Machine-learning estimates, not calculations

crystal	space group	system	theory	remark	result
monoclinic hafnia	-	(C(O)–Cu(Hf)) defect complex	ML-estimated HSE06 hybrid DFT	-	pair binding energy for C(O)⁺¹ + Cu(Hf)⁻² ⇌ (C(O)–Cu(Hf))⁻¹ (isolated defects minus complex) 3.27 eV
theta-aluminum oxide	-	(Naᵢ–Oᵢ) defect complex	ML-predicted HSE06 hybrid DFT	shallow levels aren't counted	transition level (-1/+1) above Ev 2.77 eV
4H-SiC	P63mc	Be on Si's site next to vanadium (V, which isn't a vacancy) on Si's site	ML-HSE06 hybrid DFT	-	pair binding energy for Be(Si)⁻¹ + vanadium(Si)⁰ ⇌ (Be(Si)–vanadium(Si))⁻¹ (isolated defects minus complex) 1.14 eV